Estimates for ideal, clean interfaces

| Compound | Theory | Remark | Interface separation energy [J m⁻²] |
|---|---|---|---|
| MoS₂(0001) [P6₃/mmc] on CaS(100) [Fm3̄m] | estimated r²SCAN+rVV10 | - | 0.3 |
| NbN(101̄1) [P6̄m2] on Hf(101̄0) [P6₃/mmc] | estimated r²SCAN+rVV10 | - | 4 |
| SiC(110) [F4̄3m] on NdPO₄(010) [P2₁/c] | estimated r²SCAN+rVV10 | - | 1.1 |
| Pm-3m NdHg(111) on Fm-3m HfO2(111) | estimated r²SCAN+rVV10 | this method failed a lab check: work of separation | 1.1 |